Q: What does ML-r2SCAN give for amorphous Fe72Al28 oxide (remark: a learned potential made the glass)?
A: The static dielectric constant is 13.1.

Task: estimate the ML-r2SCAN result for amorphous Si77Y23 oxynitride with 60% N (remark: a learned potential made the glass).
Answer: static dielectric constant 10.4

Task: estimate the ML-r2SCAN result for Si0.82Hf0.18O0.724N0.85 glass (remark: a learned potential made the glass).
Answer: static dielectric constant 8.7

Task: estimate the ML-r2SCAN result for 57.1SiO2·25.7Al2O3·17.1Y2O3 glass (remark: a learned potential made the glass).
Answer: static dielectric constant 8.5

Task: estimate the ML-r2SCAN result for amorphous Zn76In13Au11 oxide (remark: a learned potential made the glass).
Answer: static dielectric constant 13.5

Task: estimate the ML-r2SCAN result for amorphous Zr44Hf38Si18 oxide (remark: a learned potential made the glass).
Answer: static dielectric constant 17.4

Task: estimate the ML-r2SCAN result for amorphous Si66Zr34 oxynitride with 20% N (remark: a learned potential made the glass).
Answer: static dielectric constant 9.4

Q: What does ML-r2SCAN give for amorphous Hf37Al36Si27 oxide (remark: a learned potential made the glass)?
A: The static dielectric constant is 10.3.

Task: estimate the ML-r2SCAN result for Hf0.72La0.28O1.519N0.227 glass (remark: a learned potential made the glass).
Answer: static dielectric constant 22.1

Task: estimate the ML-r2SCAN result for amorphous Sb15Ge25Te60 (remark: a learned potential made the glass).
Answer: static dielectric constant 38.4

Q: What does ML-r2SCAN give for Si-Ti-Y-O-N glass (cation ratio Si:Ti:Y = 87:9:4, N/(N+O) = 0.08) (remark: a learned potential made the glass)?
A: The static dielectric constant is 5.18.

Q: What does ML-r2SCAN give for amorphous Al78Pb22 oxide (remark: a learned potential made the glass)?
A: The static dielectric constant is 11.1.